Machine-learning estimates for materials that may not exist (not calculations)

We ran ML-r2SCAN+rVV10 on R-3m PdCoO2(01-12) on Pnma Sr3SiO(100) (remark: this method failed a lab check) and found that its ideal work of separation is 1.60 J/m^2.
When a trigonal SrMg$_{2}$Sb$_{2}$(10$\bar{1}$1)/orthorhombic Ag$_{3}$PS$_{4}$(010) junction is calculated with ML-r2SCAN+rVV10 (remark: this method failed a lab check), the ideal work of separation is 0.59 J/m^2.
We ran ML-r2SCAN+rVV10 on P3121 Te(10-10) on R-3c MgCO3(10-14) (remark: this method failed a lab check) and found that its ideal work of separation is 0.25 J/m^2.
We ran ML-r2SCAN+rVV10 on a cubic NaCl(100)/orthorhombic Ca$_{2}$Sn(100) junction (remark: this method failed a lab check) and found that its ideal work of separation is 0.42 J/m^2.
We ran ML-r2SCAN+rVV10 on Fm-3m PbS(100) on Pmc21 AlInN2(010) [wurtzite (10-10)] (remark: this method failed a lab check) and found that its ideal work of separation is 1.16 J/m^2.
When a rhombohedral KHoS$_{2}$(0001)/TiO$_{2}$(100) [P4$_{2}$/mnm] junction is calculated with ML-r2SCAN+rVV10 (remark: this method failed a lab check), the ideal work of separation is 0.38 J/m^2.
We ran ML-r2SCAN+rVV10 on a CsCl-type TbMg(100)/stannite-type Ag$_{2}$ZnSnS$_{4}$(001) junction (remark: this method failed a lab check) and found that its ideal work of separation is 3.68 J/m^2.
We ran ML-r2SCAN+rVV10 on a trigonal Ti$_{2}$O(01$\bar{1}$1)/tetragonal Ga$_{2}$AsP(100) [zincblende (110)] junction, coincidence cell 2 (remark: this method failed a lab check) and found that its ideal work of separation is 2.07 J/m^2.
When a tetragonal Mo$_{2}$N(100)/cubic BaSnO$_{3}$(110) junction is calculated with ML-r2SCAN+rVV10 (remark: this method failed a lab check), the ideal work of separation is 2.37 J/m^2.
We ran ML-r2SCAN+rVV10 on a cubic Ir(111)/orthorhombic Sr$_{3}$Sn$_{2}$O$_{7}$(100) junction (remark: this method failed a lab check) and found that its ideal work of separation is 1.03 J/m^2.
We ran ML-r2SCAN+rVV10 on a trigonal Mg$_{3}$Nb$_{6}$O$_{11}$(01$\bar{1}$2)/trigonal ThCu$_{2}$P$_{2}$(0001) junction (remark: this method failed a lab check) and found that its ideal work of separation is 1.44 J/m^2.
When a cubic GaSb(110)/α-V$_{3}$S(110) junction is calculated with ML-r2SCAN+rVV10 (remark: this method failed a lab check), the ideal work of separation is 1.56 J/m^2.
We ran ML-r2SCAN+rVV10 on a cubic TiCoSb(110)/cubic C(111) junction, coincidence cell 2 (remark: this method failed a lab check) and found that its ideal work of separation is 4.78 J/m^2.
We ran ML-r2SCAN+rVV10 on a cubic HfRu(110)/monoclinic Gd$_{3}$BiO$_{3}$(001) junction (remark: this method failed a lab check) and found that its ideal work of separation is 2.03 J/m^2.
We ran ML-r2SCAN+rVV10 on a cubic SrSe(100)/C49 ZrSi$_{2}$(021) junction (remark: this method failed a lab check) and found that its ideal work of separation is 0.60 J/m^2.
When a monoclinic HfS$_{3}$(001)/α-Al(100) junction, coincidence cell 3 is calculated with ML-r2SCAN+rVV10 (remark: this method failed a lab check), the ideal work of separation is 0.67 J/m^2.